Predictions of a model fitted to DFT for possibly hypothetical materials (not simulated directly)

When Mg$_2$PoO (I4/m, no. 87) is calculated with ML-HSE, the reflectance R (hν < E$_g$) is 0.187.
When Zn$_3$SnO$_4$ (C2/m, no. 12) is calculated with ML-HSE, the reflectance R (hν < E$_g$) is 0.134.
We ran ML-r²SCAN+U and PBEsol+U on Cu$_2$NiF$_9$ (C2, no. 5) and found that its reflectance R (hν < E$_g$) is 0.162.
We ran ML-r²SCAN on tellurium trioxide (Pnna, no. 52) and found that its reflectance R (hν < E$_g$) is 0.102.